{"formula": "Bi4Sb4Te9", "sg": "R-3m", "xc": "ML-r2SCAN+rVV10", "formation energy from the elements [eV/atom]": -0.16}
{"formula": "PdKAsS4", "sg": "I4/mcm, no. 140", "xc": "ML-r2SCAN+rVV10", "formation energy from the elements [eV/atom]": -0.58}
{"formula": "Ga4SiPd2Pt2C", "sg": "Fmmm", "xc": "ML-r2SCAN meta-GGA", "formation energy from the elements [eV/atom]": -0.37}
{"formula": "Mn4La3Ge4", "sg": "C2/m, no. 12", "xc": "ML-r2SCAN meta-GGA", "formation energy from the elements [eV/atom]": -0.65}
{"formula": "Zr11La3NaS2N13", "sg": "P-4m2, no. 115", "xc": "ML-r2SCAN meta-GGA", "formation energy from the elements [eV/atom]": -1.86}
{"formula": "PbZnB2O6", "sg": "P2_1/c, no. 14", "xc": "ML-r2SCAN meta-GGA", "formation energy from the elements [eV/atom]": -1.90}
{"formula": "VAlO", "sg": "Pm", "xc": "ML-r2SCAN meta-GGA", "formation energy from the elements [eV/atom]": -1.68}
{"formula": "Ga2Mn2S5", "sg": "P6_3/mmc, no. 194", "xc": "ML-r2SCAN+U", "formation energy from the elements [eV/atom]": -0.92}
{"formula": "VZrBiO6", "sg": "Pna2_1, no. 33", "xc": "ML-r2SCAN meta-GGA", "formation energy from the elements [eV/atom]": -2.60}
{"formula": "Ca2PtGe3Ga4", "sg": "Pm, no. 6", "xc": "ML-r2SCAN meta-GGA", "formation energy from the elements [eV/atom]": -0.53}
{"formula": "CaMg2MnH8", "sg": "P-3m1", "xc": "ML-r2SCAN meta-GGA", "formation energy from the elements [eV/atom]": -0.33}
{"formula": "Y6Mg2ScZn5Rh4", "sg": "I-42m", "xc": "ML-r2SCAN meta-GGA", "formation energy from the elements [eV/atom]": -0.57}
{"formula": "Al16Zn8Li16Se37S2", "sg": "P1, no. 1", "xc": "ML-r2SCAN meta-GGA", "formation energy from the elements [eV/atom]": -1.16}
{"formula": "Cu3BaSi2", "sg": "Cmcm, no. 63", "xc": "ML-DFT (PBEsol)", "formation energy from the elements [eV/atom]": -0.27}
{"formula": "Ga7Ba12La2", "sg": "Cmcm, no. 63", "xc": "ML-r2SCAN meta-GGA", "formation energy from the elements [eV/atom]": -0.31}
{"formula": "Rh16Pt5Bi10Mg24", "sg": "P1, no. 1", "xc": "ML-r2SCAN meta-GGA", "formation energy from the elements [eV/atom]": -0.49}
{"formula": "Mo2MnCuO8", "sg": "C2/m, no. 12", "xc": "ML-r2SCAN+U", "formation energy from the elements [eV/atom]": -1.79}
{"formula": "TiCrCl6", "sg": "C2/c, no. 15", "xc": "ML-r2SCAN+U+rVV10", "formation energy from the elements [eV/atom]": -1.67}
{"formula": "Ta3RuS6", "sg": "P6_322, no. 182", "xc": "ML-r2SCAN meta-GGA", "formation energy from the elements [eV/atom]": -1.13}
{"formula": "Pd2NiW", "sg": "P4/mmm, no. 123", "xc": "ML-r2SCAN meta-GGA", "formation energy from the elements [eV/atom]": 0.04}
{"formula": "RhAlSe3", "sg": "Pnma, no. 62", "xc": "ML-r2SCAN meta-GGA", "formation energy from the elements [eV/atom]": -0.78}
{"formula": "TlAsO2F2", "sg": "Cmcm, no. 63", "xc": "ML-r2SCAN+rVV10", "formation energy from the elements [eV/atom]": -1.77}
{"formula": "C14H10BrN3O3S", "sg": "P-1, no. 2", "xc": "ML-r2SCAN+rVV10", "formation energy from the elements [eV/atom]": -0.07}
{"formula": "Ni3Li2SbO8", "sg": "R-3, no. 148", "xc": "ML-r2SCAN+U", "formation energy from the elements [eV/atom]": -1.47}
{"formula": "SnCe2O2", "sg": "P2_1/m, no. 11", "xc": "ML-r2SCAN meta-GGA", "formation energy from the elements [eV/atom]": -2.73}
{"formula": "GaZr7Hf4N3", "sg": "P4/mmm, no. 123", "xc": "ML-r2SCAN+rVV10", "formation energy from the elements [eV/atom]": -0.93}
{"formula": "BiAu2La4", "sg": "I-42d, no. 122", "xc": "ML-r2SCAN meta-GGA", "formation energy from the elements [eV/atom]": -0.87}
{"formula": "TiMg14CaO16", "sg": "P4/mmm, no. 123", "xc": "ML-r2SCAN+U", "formation energy from the elements [eV/atom]": -3.00}
{"formula": "NbSe", "sg": "R-3m, no. 166", "xc": "ML-r2SCAN meta-GGA", "formation energy from the elements [eV/atom]": -0.74}
{"formula": "CsDySe2", "sg": "R-3m", "xc": "ML-r2SCAN meta-GGA", "formation energy from the elements [eV/atom]": -2.04}
{"formula": "CaSrBaLi4Si2N6", "sg": "P1, no. 1", "xc": "ML-r2SCAN meta-GGA", "formation energy from the elements [eV/atom]": -1.05}
{"formula": "RbCo12Te20Cl3", "sg": "C2/m, no. 12", "xc": "ML-r2SCAN+rVV10", "formation energy from the elements [eV/atom]": -0.29}